A fitted model's guesses for known or invented materials (not first-principles results):

1. orthorhombic Cu-W-V compound Cu2WV6 in C222, #21: ML-r2SCAN unscreened Drude plasma frequency ħω_p 3.15 eV
2. hexagonal Y6TiInSiNi in P63/mmc, #194: ML-r2SCAN unscreened Drude plasma frequency ħω_p 1.74 eV
3. La2Pd4GaTa3 in P-4m2: ML-r2SCAN unscreened Drude plasma frequency ħω_p 3.40 eV
4. Sc2Ni4SnP3 in P-4m2: ML-r2SCAN unscreened Drude plasma frequency ħω_p 3.70 eV
5. LaAl5B12 in P-62m: ML-r2SCAN unscreened Drude plasma frequency ħω_p 4.93 eV
6. tetragonal TmCo2Ge2 (thulium cobalt germanide) in I4/mmm, #139: ML-r2SCAN unscreened Drude plasma frequency ħω_p 3.61 eV
7. tetragonal Zr-Ga-Cu compound ZrGaCu in I4mm, #107: ML-r2SCAN unscreened Drude plasma frequency ħω_p 4.12 eV
8. rhombohedral HoTiFe3NiGe4 in R-3, #148: ML-r2SCAN unscreened Drude plasma frequency ħω_p 2.02 eV
9. tetragonal Ce-Sn compound Ce5Sn3 in I4/mmm, #139: ML-r2SCAN unscreened Drude plasma frequency ħω_p 1.75 eV
10. Sr3Ca4MgZn8Sn4 in I4/mmm: ML-r2SCAN unscreened Drude plasma frequency ħω_p 3.06 eV
11. tetragonal MgAl2In2Co2Sn in I4/mmm, #139: ML-r2SCAN unscreened Drude plasma frequency ħω_p 3.46 eV
12. orthorhombic V-Rh-Zn compound VRh6Zn5 in Cmmm, #65: ML-r2SCAN unscreened Drude plasma frequency ħω_p 4.11 eV